Estimates from a network trained on simulations for possibly hypothetical materials (not calculations):

Within ML-RPBE, PtSi2(1 1 0) surface (space group Fm-3m) is found to have an OOH adsorption energy (RPBE) of 2.88 eV.

The (01-12) surface of Ba4Hf3Ti2S3 (space group P-3m1) was studied in ML-RPBE, where its carbon adsorption energy calculated with the RPBE functional equals 1.68 eV.

Within ML-RPBE, the (112) surface of CrNi6In (space group P4/mmm) is found to have a hydrogen adsorption energy calculated with the RPBE functional of -0.63 eV.

ZrNiGe(11-21) surface (space group P-62m) was studied in an ML model of the study of adsorption in HSE06+D4 (starting from r2SCAN's structures), where its energy of adsorption of CH3 from the D4-corrected HSE06 hybrid functional equals -0.26 eV.

The (10-1) surface of La2Ni2I (space group C2/m) was studied in ML-RPBE, where its nitrogen adsorption energy calculated with the RPBE functional equals -1.33 eV.

The (100) surface of KNi4Al4 (space group I422) was studied in ML-RPBE, where its CH3 adsorption energy (RPBE) equals 0.65 eV.

Fe2Ni5Ge(1 1 2) surface (space group P4/mmm) was studied in ML-BEEF-vdW, on RPBE's structures, where its ΔE_ads of O* (DFT, BEEF-vdW) equals -0.21 eV.

The (100) surface of Os6S (space group Pnma) was studied in an ML model of the study of adsorption in HSE06 (starting from r2SCAN's structures), where its adsorption energy E_ads of C at the HSE06 level equals 2.10 eV.